{"formula": "SnNa₂Cl₄", "sg": "Fmm2, orthorhombic", "xc": "ML-r2SCAN+rVV10", "electron effective mass m* [m_e]": 0.61}
{"formula": "SnO₂–P₂O₅–HfO₂ glass (81.3 mol% SnO₂, 7 mol% P₂O₅, 11.8 mol% HfO₂)", "xc": "ML-r2SCAN+rVV10", "remark": "a learned potential made the glass", "material density [g/cm3]": 6.26}
{"formula": "ErAs/c-BN(110) interface", "xc": "ML-r2SCAN with HSE06 band edges", "remark": "this method failed a lab check; 4f levels left out", "electron injection barrier [eV]": 2.60}
{"formula": "CdKRbF₄", "sg": "R3̄, rhombohedral", "xc": "ML-r²SCAN", "low-frequency dielectric constant": 7.1}